Machine-learning estimates, not calculations

According to estimated r²SCAN+rVV10, LaPb3 (111)/SnF3 (111) (remark: this method failed a lab check: work of separation) has a work of separation W_sep of 0.68 J m-2.